Estimates from a network trained on simulations for known or invented materials:

[ML-r²SCAN+rVV10 with HSE06 band edges] hexagonal WSe2(0001) on top of hexagonal MoTe2(0001): E_v(WSe2) - E_v(MoTe2) = 0.0 eV